Estimated by a model fitted to DFT

At the ML-estimated r²SCAN+rVV10 level, Pm-3m YMg(110) on I-42m Ag2ZnSnS4(001) (remark: this method failed a lab check: work of separation) shows an ideal work of separation (W_sep) of 2.17 J m-2. According to ML-estimated r²SCAN+rVV10, a P63/mmc Os(10-11)/P42/mnm MoO2(001) stack has an ideal work of separation (W_sep) of 3.17 J m-2. According to ML-estimated r²SCAN+rVV10, P63/mmc RhTe(10-10) on Fm-3m ZrO2(110) (remark: this method failed a lab check: work of separation) has an ideal work of separation (W_sep) of 0.43 J m-2. At the ML-estimated r²SCAN+rVV10 level, R-3m SnSb2Te4(0001) on R-3c Fe2O3(0001) shows an ideal work of separation (W_sep) of 0.51 J m-2. According to ML-estimated r²SCAN+rVV10, an I4/mcm Ir3Si(001)/P63/mmc Zn(0001) stack has an ideal work of separation (W_sep) of 3.65 J m-2. According to ML-estimated r²SCAN+rVV10, a P63/mmc Ta2AlC(0001)/Fm-3m PrN(100) stack (remark: this method failed a lab check: work of separation) has an ideal work of separation (W_sep) of 2.59 J m-2. According to ML-estimated r²SCAN+rVV10, a Fm-3m Cu(100)/P-6m2 MoP(10-11) stack has an ideal work of separation (W_sep) of 3.3 J m-2. At the ML-estimated r²SCAN+rVV10 level, the Na(110)/Ti-terminated 211 MAX-type Ti2AlN(0001) interface (remark: this method has passed no lab check, and failed one on pairs that react) shows a separation work of 1.57 J m-2. At the ML-estimated r²SCAN+rVV10 level, a Fm-3m Au(110)/Fm-3m Li2S(111) stack (remark: this method failed a lab check: work of separation) shows an ideal work of separation (W_sep) of 0.79 J m-2. According to ML-estimated r²SCAN+rVV10, a Fm-3m Ag(111)/Im-3m Fe(110) stack has an ideal work of separation (W_sep) of 2.78 J m-2. At the ML-estimated r²SCAN+rVV10 level, R-3m As(0001) on Pm-3m PrB6(111) shows an ideal work of separation (W_sep) of 0.55 J m-2. According to ML-estimated r²SCAN+rVV10, a Fd-3m LuIr2(100)/I4/mmm TiAl3(112) stack has an ideal work of separation (W_sep) of 4.17 J m-2. At the ML-estimated r²SCAN+rVV10 level, P42/mnm MoO2(101) on P-3m1 Ag2F(10-10) shows an ideal work of separation (W_sep) of 1.65 J m-2. According to ML-estimated r²SCAN+rVV10, an Imm2 SrSi6N8(100)/P2/c MgWO4(010) stack has an ideal work of separation (W_sep) of 1.91 J m-2. At the ML-estimated r²SCAN+rVV10 level, a P63mc GaN(10-10)/P4/nmm BaHI(001) stack shows an ideal work of separation (W_sep) of 0.29 J m-2. At the ML-estimated r²SCAN+rVV10 level, a Fm-3m CaS(100)/Fm-3m Cs2ZrCl6(110) stack shows an ideal work of separation (W_sep) of 0.18 J m-2. According to ML-estimated r²SCAN+rVV10, a Fd-3m LaPt2(110)/Fm-3m Ar(111) stack (remark: this method failed a lab check: work of separation) has an ideal work of separation (W_sep) of 0.16 J m-2. At the ML-estimated r²SCAN+rVV10 level, a P63/mmc Dy(0001)/R-3m B6P(01-12) stack (remark: this method failed a lab check: work of separation) shows an ideal work of separation (W_sep) of 3.84 J m-2. At the ML-estimated r²SCAN+rVV10 level, Pm-3m ErMg(111) on P21/m ZrSe3(001) (remark: this method failed a lab check: work of separation) shows an ideal work of separation (W_sep) of 2.62 J m-2. At the ML-estimated r²SCAN+rVV10 level, a Pm-3m CsPbF3(110)/Fm-3m CaF2(110) stack shows an ideal work of separation (W_sep) of 0.66 J m-2. At the ML-estimated r²SCAN+rVV10 level, P-3m1 Ti2O(01-11) on Pm-3m YbIn(111) shows an ideal work of separation (W_sep) of 2.1 J m-2. According to ML-estimated r²SCAN+rVV10, the Pb(111)/Al-terminated 312 MAX-type Ti3AlC2(0001) interface (remark: this method has passed no lab check, and failed one on pairs that react) has a separation work of 1.32 J m-2. At the ML-estimated r²SCAN+rVV10 level, Fm-3m Al(100) on I41/amd Mo2N(001) shows an ideal work of separation (W_sep) of 2.84 J m-2. According to ML-estimated r²SCAN+rVV10, the Ba(110)/ζ-Fe2N-type V2C(110) interface (remark: this method has passed no lab check, and failed one on pairs that react) has a separation work of 1.98 J m-2. At the ML-estimated r²SCAN+rVV10 level, the Au(111)/calcium hexaboride-type YB6(111) interface (remark: this method has passed no lab check, and failed one on pairs that react) shows a separation work of 1.53 J m-2. According to ML-estimated r²SCAN+rVV10, a Pm-3m ThTe(110)/F-43m GaSb(110) stack (remark: this method failed a lab check: work of separation) has an ideal work of separation (W_sep) of 1.25 J m-2. According to ML-estimated r²SCAN+rVV10, a Pnma PtGe(001)/Fd-3m HfMo2(100) stack has an ideal work of separation (W_sep) of 4.04 J m-2. At the ML-estimated r²SCAN+rVV10 level, the Sc(0001)/rock salt-type KCl(001) interface (remark: this method failed a lab check: a work of adhesion's change between two substrates) shows a separation work of 0.47 J m-2. According to ML-estimated r²SCAN+rVV10, a Pm-3m NiAl(110)/P63/mmc SrIn2P2(0001) stack (remark: this method failed a lab check: work of separation) has an ideal work of separation (W_sep) of 2.05 J m-2. According to ML-estimated r²SCAN+rVV10, P63/mmc Ru(10-10) on P4/mbm Nb3B2(110) has an ideal work of separation (W_sep) of 5.72 J m-2. According to ML-estimated r²SCAN+rVV10, P-3m1 Co2AlSi2(01-11) on P-3m1 CaMg2As2(0001) (remark: this method failed a lab check: work of separation) has an ideal work of separation (W_sep) of 1.25 J m-2. According to ML-estimated r²SCAN+rVV10, an I4/mmm ZrAl3(101)/I4/mmm HfH2(101) stack has an ideal work of separation (W_sep) of 2.3 J m-2.